{"formula": "tetragonal La₃Nd₂In₄Ga₂Ni₃", "sg": "#85", "xc": "ML-r²SCAN", "imaginary part of the interband dielectric function at 1 eV": 31.7}
{"formula": "tetragonal ZrZnIn", "sg": "#99", "xc": "ML-r²SCAN", "imaginary part of the interband dielectric function at 1 eV": 23.9}
{"formula": "tetragonal MgIr₂Ge", "sg": "#123", "xc": "ML-r²SCAN", "imaginary part of the interband dielectric function at 1 eV": 22.7}
{"formula": "tetragonal BaMgRhGe", "sg": "#129", "xc": "ML-r²SCAN", "imaginary part of the interband dielectric function at 1 eV": 26.1}
{"formula": "monoclinic ScNiAlIn", "sg": "#6", "xc": "ML-r²SCAN", "imaginary part of the interband dielectric function at 1 eV": 30.7}
{"formula": "cubic MnCoAuGa", "sg": "#216", "xc": "ML-r²SCAN", "imaginary part of the interband dielectric function at 1 eV": 8.2}
{"formula": "monoclinic Pd₃Pt₂Ga₄", "sg": "#12", "xc": "ML-r²SCAN", "imaginary part of the interband dielectric function at 1 eV": 29.1}
{"formula": "cubic Hf₆Ti₂N", "sg": "#225", "xc": "ML-r²SCAN", "imaginary part of the interband dielectric function at 1 eV": 41.5}
{"formula": "orthorhombic SrNiGa₂", "sg": "#63", "xc": "ML-r²SCAN", "imaginary part of the interband dielectric function at 1 eV": 27.8}
{"formula": "orthorhombic Sc₂Sb₃C₂", "sg": "#65", "xc": "ML-r²SCAN", "imaginary part of the interband dielectric function at 1 eV": 25.6}
{"formula": "tetragonal Pd₂PtAl", "sg": "#140", "xc": "ML-r²SCAN", "imaginary part of the interband dielectric function at 1 eV": 29.9}
{"formula": "ErMgCuSn2", "sg": "P-43m", "xc": "ML-r²SCAN", "imaginary part of the interband dielectric function at 1 eV": 22.5}
{"formula": "Hf9Mo4O3", "sg": "P63/mmc", "xc": "ML-r²SCAN", "imaginary part of the interband dielectric function at 1 eV": 37.2}
{"formula": "orthorhombic Sr₂AlGe₃", "sg": "#25", "xc": "ML-r²SCAN", "imaginary part of the interband dielectric function at 1 eV": 21.0}
{"formula": "tetragonal Ti₂Al₅", "sg": "#127", "xc": "ML-r²SCAN", "imaginary part of the interband dielectric function at 1 eV": 37.5}
{"formula": "trigonal Sc₂Zn₁₅Ag₃Au₁₉", "sg": "#156", "xc": "ML-r²SCAN", "imaginary part of the interband dielectric function at 1 eV": 53.1}